Surrogate-model predictions for possibly hypothetical materials:

SrMn2VPO8 [P-1, no. 2] was studied in ML-HSE06, where its ion-clamped dielectric constant equals 3.35. Within ML-r2SCAN+U, Mn2Zn2MoAs2WO12 [P-1, no. 2] is found to have an ion-clamped dielectric constant of 4.30. Rb2YP2S7 [P3m1] was studied in ML-r²SCAN, where its r2SCAN-calculated ε_inf equals 4.01. Within ML-r²SCAN, RbHfAsS [P21/m, no. 11] is found to have a r2SCAN-calculated ε_inf of 8.1.